A fitted model's guesses for possibly hypothetical materials

Nd8O5(BO4)(BO3)3 (C2/c) | ML-r2SCAN | elastic constant (C12) 90 GPa
La₄Cd₈Co₈MoIr₆W (I4/mmm) | ML-r2SCAN | elastic constant (C12) 82 GPa
V₂MnRu₅ (I4/mmm) | ML-r2SCAN | elastic constant (C12) 182 GPa
SrLaPrMgO₅ (P1) | ML-r2SCAN | elastic constant (C12) 81 GPa